Surrogate-model predictions

Sb(0001) on LaB6(111) (calcium hexaboride structure) | ML-predicted r²SCAN+rVV10 (remark: this method has passed no lab check, and failed one on pairs that react) | work of separation (WoS) 0.54 J m⁻²